Surrogate-model predictions

{"formula": "P63/mmc Ru(0001) on Fm-3m Li2Te(110)", "xc": "surrogate r2SCAN+rVV10", "remark": "this method failed a lab check: work of separation", "ideal work of separation (W_sep) [J/m²]": 1.4}